At the ML-r²SCAN+rVV10 shifted to the HSE06 gap level, AlSiTe3 (P-31m) shows a RI at 589 nm (along c) of 3.21.